Estimated by a model fitted to DFT

{"compound": "SiC", "system": "Cl substituting C and migrating via a C vacancy in charge state -1, 4H", "method": "ML-predicted HSE06", "hopping barrier for long-range diffusion [eV]": 4.01}
{"compound": "Si", "system": "Cl(i) in the -1 charge state, diamond-cubic", "method": "ML-r2SCAN", "kinetic barrier to long-range diffusion [eV]": 1.14}
{"compound": "ZnTe", "space_group": "F-43m", "system": "Ta migration by the interstitial mechanism, zinc-blende, charge +1", "method": "estimated r2SCAN", "migration barrier [eV]": 1.35}
{"compound": "SnO2", "space_group": "P42/mnm", "system": "Cr interstitial, q = +4, rutile", "method": "estimated r2SCAN", "migration barrier [eV]": 1.31}
{"compound": "ZrO2", "system": "vacancy-mediated Ba_Zr (V_Zr partner) carrying total charge -6, monoclinic", "method": "estimated HSE06", "long-range migration barrier [eV]": 2.63}
{"compound": "MgO", "system": "+1 state of the interstitial I atom, rock-salt", "method": "ML-estimated r2SCAN", "energy barrier for diffusion (excluding formation) [eV]": 1.74}
{"compound": "HfO2", "space_group": "P21/c", "system": "Ni_i in charge state +1, monoclinic", "method": "ML-estimated HSE06", "migration enthalpy [eV]": 2.62}
{"compound": "CdTe", "system": "+1 state of the Sb_Cd-V_Cd pair, zinc-blende", "method": "ML-estimated HSE06", "kinetic barrier to long-range diffusion [eV]": 1.69}
{"compound": "GaSb", "space_group": "F-43m", "system": "interstitially diffusing Hf in charge state +2, zinc-blende", "method": "estimated HSE06", "kinetic barrier to long-range diffusion [eV]": 1.55}
{"compound": "Y3Al5O12", "system": "interstitially diffusing As [+5], garnet", "method": "estimated HSE06", "migration energy [eV]": 1.61}
{"compound": "InGaZnO4", "system": "Nb(i) with charge +5, ordered crystalline", "method": "surrogate r2SCAN", "migration barrier [eV]": 1.55}
{"compound": "Si2N2O", "system": "Pd atom at an interstitial site in the +2 charge state, orthorhombic", "method": "ML-predicted r2SCAN", "energy barrier for diffusion (excluding formation) [eV]": 0.56}